Task: estimate the ML-r2SCAN+rVV10 with HSE06 band edges result for a film of BN(0001) [P6$_3$/mmc] on Al$_2$TiO$_5$(011) [Cmcm].
Answer: hole barrier from BN into Al$_2$TiO$_5$ 1.32 eV

Task: estimate the ML-r²SCAN result for Mg$_3$TiSr$_{12}$ [P4/mmm, tetragonal].
Answer: plasma frequency ω$_p$ 1.87 eV